Estimated by a model fitted to DFT

estimated HSE06 gives Nb on Hf's site next to interstitial Cu in monoclinic HfO2 [P21/c] a binding energy E_b (energy released on pairing) for E_F = E_v + E_g/2 of 0 eV.